Surrogate-model predictions

* monoclinic HfO2 in P21/c, Sr on Hf's site next to interstitial K: estimated HSE06 binding energy of the complex (energy cost of separating the pair) for Fermi level in the middle of the gap 0.72 eV
* beta-Ga$_2$O$_3$ in No. 12, Cu substituting for Ga neighboring Sr substituting for Ga: estimated HSE06 (remark: shallow levels aren't counted) transition level ε(+/0) measured from the VBM 0.66 eV
* bixbyite In2O3 in Ia-3, C on O's site next to Ca on In's site: ML-estimated HSE06 (remark: shallow levels aren't counted) transition level ε(3+/+) measured down from the CBM 0.02 eV
* low quartz (SiO$_2$), Se substituting for O neighboring vanadium in an interstitial position: ML-predicted HSE06 binding energy of the complex (energy cost of separating the pair) for Se$_{\mathrm{O}}^{+}$ + vanadium$_{\mathrm{i}}^{2+}$ ⇌ (Se$_{\mathrm{O}}$-vanadium$_{\mathrm{i}}$)$^{3+}$ -1.05 eV